ML-r2SCAN, quasi-harmonic to first order gives Mg$_4$ScY$_2$ (Immm, orthorhombic) a mean linear thermal expansion at 300 K by r2SCAN of 14 10⁻⁶/K.
ML-r2SCAN+rVV10 predicts that amorphous Si$_{0.69}$Sc$_{0.31}$O$_x$N$_y$ (N/(N+O) = 0.2) (remark: a learned potential made the glass) has a Young's modulus of 105 GPa.
ML-r2SCAN gives MgPd3Ni (Cc) a plasma frequency of 3.8 eV.
ML-PBEsol predicts that Hf$_{44}$ScB$_{90}$ (Cmmm, orthorhombic) has a phonon-limited resistivity at 300 K of 10 μΩ cm.
ML-r2SCAN+rVV10 with HSE06 band edges predicts that Pnma SnSe(100) on Pnma GdScO3(100) (remark: 4f levels left out) has a valence offset (film less substrate) of 2.9 eV.
ML-r2SCAN gives a neutral vacancy on the holmium sublattice in SnRhHo (P$\bar{6}$2m, hexagonal) (under holmium-rich conditions) a formation energy of 3.8 eV.
ML-r2SCAN gives CsSr2LiIr2F12 (Cm) a static dielectric constant of 7.
ML-r2SCAN+rVV10 gives TaSn$_4$BiTe$_6$Pd (P31m, trigonal) an estimated band gap of 0.0 eV.
ML-r2SCAN+rVV10 with HSE06 band edges predicts that a Sb(0001)/BaZnOS(010) stack (remark: this method failed a lab check) has an electron barrier of 1.2 eV.
ML-r2SCAN with HSE06 band edges predicts that GaAs(110) with a Ta$_5$Si$_3$ overlayer (remark: this method failed a lab check) has an electron barrier of 0.5 eV.
ML-r2SCAN predicts that Ga$_4$CuY$_5$ (P4/mmm, tetragonal) has a formation energy of -0.6 eV/atom.
ML-r2SCAN+rVV10 gives C$_6$H$_6$N$_4$As$_2$ (P2$_1$/c, monoclinic) a mean electron effective mass of 2.6 m_e.
ML-DD-RSH-CAM gives an indium dopant on a tin site in zinc orthostannate (Cmmm, orthorhombic) (remark: further charges may be stable) a transition level above valence band (+1/0) of 1.0 eV.
ML-HSE06 predicts that Nb$_2$CuTe$_4$ (P3m1, trigonal) has an estimated band gap of 0.0 eV.
ML-r2SCAN predicts that Sb$_4$CH$_5$ (R3m, rhombohedral) has an estimated band gap of 0.0 eV.
ML-r2SCAN+rVV10 gives Fm-3m PrN(100) on Fm-3m TiN(100) (remark: this method failed a lab check) a work of separation of 1.2 J/m².
ML-r2SCAN with HSE06 band edges predicts that La3In on AlGaN2(0001) (remark: this method failed a lab check) has an electron barrier of 0.9 eV.
ML-r2SCAN with HSE06 band edges predicts that Si(110) with a CuZn overlayer, with Ba segregated at the interface (remark: this method failed a lab check) has an electron barrier of 0.5 eV.
ML-r2SCAN+rVV10 gives amorphous Nb43Ti22Ga20Hf15 oxide (remark: a learned potential made the glass) a density of 5.1 g/cm³.
ML-r2SCAN+U gives Cu2MoWO8 (P1) (for T = 300 K) an isotopically pure lattice thermal conductivity of 2.7 W/(m K).
ML-r2SCAN+rVV10 predicts that Hg$_3$Cs$_2$S$_4$ (Ibam, orthorhombic) (remark: without LO-TO splitting) has a highest zone-center phonon frequency of 348 cm-1.
ML-r2SCAN predicts that Cu$_3$Ga$_{14}$Y$_6$Ge$_2$ (C2/m, monoclinic) has a plasma frequency of 3.4 eV.
ML-r2SCAN+rVV10 gives HfZnCa$_2$S$_5$ (Cmc2$_1$, orthorhombic) a mean electron effective mass of 0.6 m_e.
an ML model of a dielectric-dependent hybrid with spin–orbit coupling gives β-Al1.5In0.5O3/β-AlIn0.25Ga0.75O3 on β-AlGaO3(−201) (remark: this method failed a lab check) an electron barrier from the first layer into the second of -0.3 eV.